ML-HSE06 predicts that MnGe$_3$O$_8$ (P2/m) has an estimated bandgap energy of 2.76 eV.
ML-HSE06 predicts that LuCu$_2$ScO$_4$ (P$\bar{3}$m1) has an estimated bandgap energy of 3.80 eV.
ML-HSE06 predicts that C$_{10}$H$_{12}$Nb$_2$O$_7$ (P1) has an estimated bandgap energy of 3.55 eV.
ML-HSE06 predicts that KScBeGaAs$_3$ (Cmc2$_1$) has an estimated bandgap energy of 1.04 eV.
ML-HSE06 gives Th$_3$TiCo$_4$O$_{12}$ (R$\bar{3}$) an estimated bandgap energy of 3.57 eV.
ML-HSE06 predicts that Cs$_3$Ba$_2$Br$_5$F$_2$ (I4/mmm) has an estimated bandgap energy of 5.62 eV.
ML-HSE06 predicts that double perovskite He$_2$CaZrF$_6$ has an estimated bandgap energy of 9.02 eV.
ML-HSE06 gives Au$_2$In$_2$TeSe$_3$ (C2) an estimated bandgap energy of 1.62 eV.
ML-HSE06 gives Li$_5$CrO$_4$ (C2/m) an estimated bandgap energy of 4.72 eV.
ML-HSE06 predicts that Sc$_3$Si$_3$Bi$_2$O$_{12}$ (P$\bar{1}$) has an estimated bandgap energy of 0.70 eV.
ML-HSE06 gives Ge$_3$C$_{17}$ (R$\bar{3}$) an estimated bandgap energy of 0.68 eV.
ML-HSE06 gives CaBiF$_6$ (R$\bar{3}$) an estimated bandgap energy of 1.19 eV.
ML-GW (G0W0@HSE06) predicts that KLi$_6$SbO$_6$ (Cc) has an estimated bandgap energy of 6.81 eV.
ML-HSE06 predicts that Ba$_2$Ru$_2$O$_5$ (P4/mmm) has an estimated bandgap energy of 0.00 eV.
ML-HSE06 gives SrAgAs (P6$_3$/mmc) an estimated bandgap energy of 0.44 eV.
ML-HSE06 gives 8H hexagonal perovskite Ba$_2$CrTaO$_6$ an estimated bandgap energy of 3.86 eV.
ML-HSE06 predicts that C$_{24}$H$_{30}$N$_6$O$_6$S$_4$ (Cc) has an estimated bandgap energy of 3.95 eV.
ML-HSE06 gives K$_3$HSe$_2$O$_8$ (C2/m) an estimated bandgap energy of 5.90 eV.
ML-HSE06 gives Cs8NaSc4In3Cl24 (R-3, No. 148) an estimated bandgap energy of 3.56 eV.
ML-HSE06 predicts that CsLi$_2$Ba$_4$As$_3$ (R$\bar{3}$m) has an estimated bandgap energy of 0.00 eV.
ML-HSE06 predicts that Ba24Na4Tl3InO35 (P21) has an estimated bandgap energy of 2.10 eV.
ML-HSE06 predicts that C8H4KNO2 (P21/c) has an estimated bandgap energy of 3.39 eV.
ML-HSE06 gives Li$_8$HfSi$_6$O$_{18}$ (R$\bar{3}$m) an estimated bandgap energy of 6.71 eV.
ML-HSE06 gives Tl$_2$SeS$_2$ (Cmc2$_1$) an estimated bandgap energy of 1.18 eV.
ML-DD-RSH-CAM with spin-orbit coupling gives ScGeBO$_5$ (P2$_1$2$_1$2$_1$) an estimated bandgap energy of 7.85 eV.
ML-HSE06 predicts that the rubidium sodium bismuth fluoride Rb2NaBiF6 (P21/c) has an estimated bandgap energy of 6.34 eV.
ML-HSEsol gives SrZnTe2 (C2/m) an estimated bandgap energy of 2.01 eV.
ML-G0W0 with spin-orbit coupling predicts that CsTl$_7$In$_8$S$_{16}$ (P3m1) has an estimated bandgap energy of 1.40 eV.
ML-DD-r2SCANH predicts that Rb$_3$CuO$_2$ (P4$_1$2$_1$2) has an estimated bandgap energy of 4.21 eV.
ML-HSE06 predicts that C$_{28}$H$_{22}$Cl$_2$P$_4$O$_8$Re$_2$ (P$\bar{1}$) has an estimated bandgap energy of 3.50 eV.
ML-HSE06 predicts that K$_2$CdGe$_2$Bi$_2$O$_9$ (C222$_1$) has an estimated bandgap energy of 4.21 eV.
ML-HSE06 predicts that Cs$_2$Na$_3$I$_5$ (C2/m) has an estimated bandgap energy of 4.65 eV.